Machine-learning estimates, not calculations

β-W(110) on Ru2Si(010) by estimated r2SCAN+rVV10 => work of separation per unit area 5.5 J/m^2
Mo3B2(100) on RhSi(110) by estimated r2SCAN+rVV10 => work of separation per unit area 4.32 J/m^2
Er(0001) on PtGe(001) by estimated r2SCAN+rVV10 => work of separation per unit area 3.68 J/m^2
Nb(110) on V5Si3(101) by estimated r2SCAN+rVV10 => work of separation per unit area 4.36 J/m^2
Ta2C(0001) on Li2S(111) by estimated r2SCAN+rVV10 (remark: this method failed a lab check: work of separation) => work of separation per unit area 1.04 J/m^2
P4mm BaTiO3(110) on Pm-3m BaSnO3(100) by estimated r2SCAN+rVV10 => work of separation per unit area 1.87 J/m^2
RuAl(110) on ZrMo2(110) by estimated r2SCAN+rVV10 => work of separation per unit area 4.74 J/m^2
Sn(110) on TmNiSb(110) by estimated r2SCAN+rVV10 (remark: this method failed a lab check: work of separation) => work of separation per unit area 1.8 J/m^2
HfIr3(100) on BaAgP(10-10) by estimated r2SCAN+rVV10 (remark: this method failed a lab check: work of separation) => work of separation per unit area 3.09 J/m^2
WSi2(001) on Ca(110) by estimated r2SCAN+rVV10 => work of separation per unit area 2.6 J/m^2
Ti3AlN(110) on TaN(10-10) (P-62m) by estimated r2SCAN+rVV10 => work of separation per unit area 5.64 J/m^2
Nb(110) on Zr2Ni(211) by estimated r2SCAN+rVV10 => work of separation per unit area 4.01 J/m^2
SrTl(110) on Al2TiO5(010) by estimated r2SCAN+rVV10 (remark: this method failed a lab check: work of separation) => work of separation per unit area 1.13 J/m^2
Gd2BiO2(001) on KI(110) by estimated r2SCAN+rVV10 (remark: this method failed a lab check: work of separation) => work of separation per unit area 0.78 J/m^2
InGaP2(100) [zincblende (110)] on Sr3GeO(100) by estimated r2SCAN+rVV10 => work of separation per unit area 1.3 J/m^2
NdS(100) on InGaN2(100) [wurtzite (11-20)] by estimated r2SCAN+rVV10 (remark: this method failed a lab check: work of separation) => work of separation per unit area 2.22 J/m^2